# A fitted model's guesses for real and hypothetical materials

With ML-r2SCAN meta-GGA, we obtain for a crystalline Hf3ZrN4 gate electrode on amorphous HfSiO4, with 4.5 O/nm² at the interface (remark: a learned potential made the glass; this method failed a lab check) an effective metal work function of 4.19 eV. Calculations on the interface between Rh2Si and H-terminated diamond(001) with ML-r2SCAN meta-GGA yield an interfacial energy of 1.93 J/m^2. With ML-r2SCAN meta-GGA, we obtain for Bi2PbO4 in Cmcm an electron effective mass of 0.43 mₑ. Calculations on the Al2ZnS4(01-12) surface in R32 with ML-r2SCAN meta-GGA yield an E_surf of 0.42 J/m^2. Calculations on CaSr2Te3 in P-3m1 (temperature: 300 K) with ML-r2SCAN+rVV10 yield an isotopically pure lattice thermal conductivity of 6.8 W m-1 K-1. With ML-r2SCAN meta-GGA, we obtain for a dilute solid solution of niobium in Ru in P63/mmc a solution enthalpy referenced to the pure solute element of -0.55 eV. Calculations on RbK2CrH6 in Fm-3m (temperature: 300) with ML-r2SCAN meta-GGA yield an isotopically pure average lattice thermal conductivity at room temperature (r2SCAN, BTE) of 5.0 W m-1 K-1. Calculations on the ZnBaOTe(100) surface in Cmcm with ML-r2SCAN+U+rVV10 yield an ionization energy of 4.54 eV. Calculations on a crystalline W3Ru gate electrode on amorphous HfSiO4, with 7 O/nm² at the interface with ML-r2SCAN meta-GGA (remark: a learned potential made the glass) yield an unrelaxed interfacial separation energy per unit area of 1.16 J/m^2. With ML-HSE06 + spin-orbit coupling, we obtain for the interface of InxGa1−xP (x = 0.5) with AlxGa1−xAs (x = 0.75) on In0.125Al0.875As(001) (remark: this method failed a lab check) a conduction band offset E_c(Al0.75Ga0.25As) − E_c(In0.5Ga0.5P) of 0.13 eV. With ML-r2SCAN+rVV10, we obtain for the interface between CuZn(110) and MgF2(100) (remark: this method failed a lab check) a separation work of 0.27 J/m^2. With ML-r2SCAN meta-GGA, we obtain for Al2TiTaSc2N7 in P21/c an E_form of -1.67 eV atom⁻¹.